To the reader: each result here is what a machine-learned model estimates the named functional would give, not a calculation or measurement. Some random noise has been added.

The ML-estimated HSE06 hybrid DFT number for the E$_b$ (energy cost of separating the pair) for neutral pair from neutral constituents of a nearest-neighbor Bi$_{\mathrm{O}}$–Ru$_{\mathrm{Al}}$ pair in theta-Al$_2$O$_3$ is about 1.9 eV.
In the case of NiAl(110) bonded to MnP-structured NiSi(111) with 7.0e14 atoms/cm² of O in between (remark: not checked against measurements), the relaxed interfacial work of separation from ML-estimated r2SCAN meta-GGA is 1.2 J m⁻².
We consider substitutional Zn placed at the amorphous Al2O3-on-Si3Ge(001) interface (remark: an idealized interface; a learned potential made the glass), for which the ML-estimated r2SCAN meta-GGA interfacial segregation energy (energy at the preferred interface site, taking the semiconductor interior as zero) is about -0.3 eV.
What does ML-estimated r2SCAN meta-GGA give for the interface segregation energy (referenced to the dopant inside the semiconductor, negative if the best interface site attracts it) of an extra N atom between lattice sites at the boundary between Si(100) and a film of V3Ir (remark: an idealized interface)? about -2.7 eV.
We report the ML-estimated r2SCAN meta-GGA energy of segregation (dopant at the optimal interface site minus dopant in the semiconductor) for the Zr_i defect where ScPt3 meets Si(100) (remark: an idealized interface) as -2.5 eV.
In ML-estimated HSE06 hybrid DFT, the complex binding energy (isolated defects minus complex) for neutral defects associated with the Hf-C pair (Hf_i–C_O) in α-quartz GeO2 is 3.7 eV.
ML-estimated r2SCAN meta-GGA interface segregation energy (referenced to the dopant inside the semiconductor, negative if the best interface site attracts it) for the Ru_i defect at the interface of SiGe(100) with an overlayer of Ni3Si (Cu3Au type) (remark: an idealized interface): -2.23 eV.
Turning to Al-terminated 211 MAX-structured V2AlC(0001) covered first with 7.7 Cl atoms per square nanometre and then with In(101) (remark: not checked against measurements), the ML-estimated r2SCAN meta-GGA impurity-modified work of separation amounts to 0.20 J m⁻².
For the Pd_i defect added to a complex of one vacancy and two Te on adjoining lattice sites in diamond cubic Si, the attachment energy (one extra neutral interstitial joining a neutral cluster, positive if bound) at the ML-estimated HSE06 hybrid DFT level of theory is 2.78 eV.
The ML-estimated r2SCAN meta-GGA prediction for the work of separation after relaxation of HfO2(001) (tetragonal zirconia type) coated with In(101), with F at 5.0 atoms per nm² at the boundary (remark: not checked against measurements) is about 1.22 J m⁻².
